ML estimates for known or invented materials.

Al4 Cd1 O8 Zn1 (space group F-43m) by ML-DFT-r2SCAN -> static k value 9.4
Be1 S2 Zn1 (space group Pmn21) by ML-r²SCAN and r²SCAN+rVV10 -> static k value 8.1
Mo1 Se6 Sr3 (space group P21/c) by ML-r²SCAN+U -> static k value 28.1
Bi1 S4 Tl2 Y1 (space group P2/m) by ML-r²SCAN and r²SCAN+rVV10 -> static k value 49.0
Mg1 Se6 Sn1 Zr2 (space group R3) by ML-r²SCAN and r²SCAN+rVV10 -> static k value 37.3
As1 Se4 Y1 (space group P-1) by ML-r²SCAN and r²SCAN+rVV10 -> static k value 10.1
Ca8 O24 Rh1 Sc3 V4 (space group P-1) by ML-r²SCAN+U, with HSE06's ε∞ -> static k value 60.0
Cd4 Mg2 Na1 Te8 Y1 (space group P-3m1) by ML-r²SCAN and r²SCAN+rVV10 -> static k value 11.5
O10 Pd1 Si2 Sr2 Zr1 (space group P21/c) by ML-DFT-HSE06 -> static k value 13.1
danburite (CaSi2B2O8) by ML-DFT-r2SCAN -> static k value 6.7
ordered SrSe0.75S0.25 (space group P2/c) by ML-r²SCAN and r²SCAN+rVV10 -> static k value 10.4
Bi1 Hf17 O48 Ti6 (space group Cm) by ML-DFT-r2SCAN -> static k value 29.1
Ca2NiSbO6 (space group P-1) by ML-r²SCAN+U and HSE06 -> static k value 16.0
Au2 Ge1 S4 Sn1 (space group I222) by ML-r²SCAN and r²SCAN+rVV10 -> static k value 12.8
SrNd2O4 (space group Fd-3m) by ML-DFT-r2SCAN -> static k value 14.3
NaV3O8 (space group P21/m) by ML-DFT-r2SCAN -> static k value 18.5
Cd1 F6 Te1 (space group R-3) by ML-DFT-r2SCAN -> static k value 10.4
CaAl2S4 (space group Cccm) by ML-DFT-r2SCAN -> static k value 9.6
C11H14N2O2 (space group C2/c) by ML-DFT-r2SCAN -> static k value 3.91
AlOF (space group Pmn21) by ML-r²SCAN and HSE06 -> static k value 7.3
Ti7O13 (space group P-1) by ML-r²SCAN+U, with HSE06's ε∞ -> static k value 46.3
dicalcium stannate (space group Pnma) by ML-DFT-HSE06 -> static k value 8.4
F20 La3 O1 Pd3 Zr1 (space group R3) by ML-r²SCAN and r²SCAN+rVV10 -> static k value 8.8
magnesium ditantalate (space group R3) by ML-r²SCANh -> static k value 35.0
O7 Pb2 Rb2 Si2 (space group P-3m1) by ML-DFT-r2SCAN -> static k value 9.1
Ni1 O8 P2 Sn1 (space group C2/c) by ML-DFT-r2SCAN -> static k value 7.2
Cu2MoO4 (space group Ibam) by ML-DFT-r2SCAN -> static k value 9.4
C1 Ga2 S1 (space group I-42d) by ML-DFT-r2SCAN -> static k value 12.1
CaTiSi2O7 (space group C2) by ML-DFT-r2SCAN -> static k value 15.7
Mg1 N2 Zr1 (space group Pnma) by ML-DFT-r2SCAN -> static k value 21.4
Cl6 Cs2 K1 Y1 (space group Fm-3m) by ML-r²SCAN and r²SCAN+rVV10 -> static k value 7.4
Al1 Ca2 Sc1 Se5 (space group Cmc21) by ML-HSEsol -> static k value 15.9